crystal & method & remark & valence offset (film less substrate) [eV] \\
\hline
SrO (100) covered by BaO (100) & ML-r2SCAN+rVV10 with HSE06 band edges & - & 0.64 \\
R-3m Ba3V2O8(01-15) on P42/mmc PtS(101) & ML-r2SCAN+rVV10 with HSE06 band edges & - & -2.96 \\
CsS (101) covered by KH (110), lattice match 3 & ML-r2SCAN+rVV10 with HSE06 band edges & - & -0.19 \\
LiI (100) covered by Cu$_{2}$CdSiSe$_{4}$ (010), lattice match 2 & ML-r2SCAN+rVV10 with HSE06 band edges & - & 0.78 \\
RbNdS$_{2}$ (0001) covered by PbTi$_{3}$O$_{7}$ (001) & ML-r2SCAN+rVV10 with HSE06 band edges & 4f levels left out & -2.42 \\
BaB$_{2}$Se$_{6}$ (001) covered by Cu$_{3}$NbS$_{4}$ (110) & ML-r2SCAN+rVV10 with HSE06 band edges & - & 0.54 \\
R-3m RbSmO2(0001) on Pnma Li3PO4(101) & ML-r2SCAN+rVV10 with HSE06 band edges & 4f levels left out & 5.15 \\
Ge$_{2}$As$_{2}$Te$_{5}$ (0001) covered by cubic ZrO$_{2}$ (111), lattice match 2 & ML-r2SCAN+rVV10 with HSE06 band edges & - & -3.03 \\
AgCuS (010) covered by CsCuO (010) & ML-r2SCAN+rVV10 with HSE06 band edges & - & 0.54 \\
CuGaS$_{2}$ (101) covered by V$_{2}$MoO$_{8}$ (010), lattice match 2 & ML-r2SCAN+rVV10 with HSE06 band edges & - & -1.44 \\
ZnO (10-10) covered by Gd$_{2}$O$_{3}$ (110), lattice match 2 & ML-r2SCAN+rVV10 with HSE06 band edges & 4f levels left out & -0.39 \\
BaTe$_{2}$ (112) covered by ZnO (10-10) & ML-r2SCAN+rVV10 with HSE06 band edges & - & -2.34 \\
TiO$_{2}$ (100) [P4$_{2}$/mnm] covered by Na$_{2}$O (110), lattice match 2 & ML-r2SCAN+rVV10 with HSE06 band edges & - & 1.09 \\
Sr$_{2}$PdO$_{3}$ (001) covered by Si (110) & ML-r2SCAN+rVV10 with HSE06 band edges & - & 0.80 \\
InSe (0001) [P6$_{3}$/mmc] covered by VS$_{4}$ (11-1) & ML-r2SCAN+rVV10 with HSE06 band edges & - & 0.15 \\
Fm-3m LiBr(100) on R-3m LiRhO2(10-14) & ML-r2SCAN+rVV10 with HSE06 band edges & - & -1.30 \\